formula  symmetry  theory  predicted VBM–CBM gap [eV]
monoclinic MgPbBr4  C2/m  ML-r2SCAN+rVV10  3.26
rhombohedral Ge8CuLi2  R3m  ML-r²SCAN  0.00
hexagonal UGa2  P6/mmm  ML-r²SCAN  0.00
triclinic K17H9Cl2NO3Pb  P-1  ML-r2SCAN+rVV10  0.58